Machine-learning estimates, not calculations

ML-r2SCAN+rVV10 gives a LaH$_{2}$(111)/hexagonal C(0001) junction an interface separation energy of 0.61 J m⁻².